# Neural-network predictions for known or invented materials

orthorhombic Sr6Mg5PdRu (Amm2, #38)
functional: ML-r²SCAN
shear modulus: 12.9 GPa